| formula | space group | method | result |
|---|---|---|---|
| La₂ZnZrO₆ | R3̄, No. 148 | ML-r²SCAN | mn* parallel to the (001) plane 4.0 m₀ |
| SrB₂S₄ | R3̄, No. 148 | ML-r2SCAN shifted to the HSE06 gap | Abbe's number 16.4 |